# Estimates from a network trained on simulations for real and hypothetical materials (not calculations)

When Ga4InMg2 [P1, no. 1] is calculated with ML-r²SCAN, the resistivity–mean free path product along the worst axis is 26.1 ×10⁻¹⁶ Ω m². We ran ML-r²SCAN on AuRh3Mo6Ti10 [P-1, no. 2] and found that its resistivity–mean free path product along the worst axis is 18.7 ×10⁻¹⁶ Ω m². When Ag2MgBa8 [Cm, no. 8] is calculated with ML-r²SCAN, the resistivity–mean free path product along the worst axis is 86 ×10⁻¹⁶ Ω m². When EuAuIn4 [Cmcm] is calculated with ML-r²SCAN, the resistivity–mean free path product along the worst axis is 27.5 ×10⁻¹⁶ Ω m². We ran ML-r²SCAN on IrLaSi [Pnma, no. 62] and found that its resistivity–mean free path product along the worst axis is 39.9 ×10⁻¹⁶ Ω m². When MgSc2Ge2 [P4/mbm, no. 127] is calculated with ML-r²SCAN, the resistivity–mean free path product along the worst axis is 38.1 ×10⁻¹⁶ Ω m². When Au3Pt3Sn6Ag2InCa5 [P4/nmm, no. 129] is calculated with ML-r²SCAN, the resistivity–mean free path product along the worst axis is 29.6 ×10⁻¹⁶ Ω m². When Au2In2AlY3 [P-42m, no. 111] is calculated with ML-r²SCAN, the resistivity–mean free path product along the worst axis is 44.2 ×10⁻¹⁶ Ω m². When Ga3Al13 [Amm2] is calculated with ML-r²SCAN, the resistivity–mean free path product along the worst axis is 6.9 ×10⁻¹⁶ Ω m². When In5Ni11 [P2/m, no. 10] is calculated with ML-r²SCAN, the resistivity–mean free path product along the worst axis is 22.0 ×10⁻¹⁶ Ω m². When Sr2CuZn2 [C2/m] is calculated with ML-r²SCAN, the resistivity–mean free path product along the worst axis is 30.2 ×10⁻¹⁶ Ω m². We ran ML-r²SCAN on La3Cu5Si4Ni8Ir3 [P4mm, no. 99] and found that its resistivity–mean free path product along the worst axis is 41.1 ×10⁻¹⁶ Ω m². When Ga2AgLa2 [C2/m, no. 12] is calculated with ML-r²SCAN, the resistivity–mean free path product along the worst axis is 39.4 ×10⁻¹⁶ Ω m². When TiOs2Zn [P4/mmm] is calculated with ML-r²SCAN, the resistivity–mean free path product along the worst axis is 8.9 ×10⁻¹⁶ Ω m². We ran ML-r²SCAN on YTaAl [P4/nmm] and found that its resistivity–mean free path product along the worst axis is 83 ×10⁻¹⁶ Ω m². We ran ML-r²SCAN on Th2Mg2Cu [Ibam] and found that its resistivity–mean free path product along the worst axis is 29.2 ×10⁻¹⁶ Ω m².